# ML estimates for possibly hypothetical materials (not simulated directly)

ML-r2SCAN+rVV10 run on Hg2SiF6 [P-1] finished: hole effective mass mh* = 2.09 m_e
ML-r²SCAN run on Al7Co9 [Pm-3m, no. 221], (111) facet finished: work function φ = 4.54 eV